Compound  Space group  Case  Method  IP [eV]
monoclinic HfMgAc2Te6  P21/c, monoclinic  (11-2)-oriented surface  ML-r2SCAN+rVV10  5.20
orthorhombic magnesium sulphide (MgS)  Pnma, orthorhombic  (100)-oriented surface  ML-r2SCAN+D4  6.20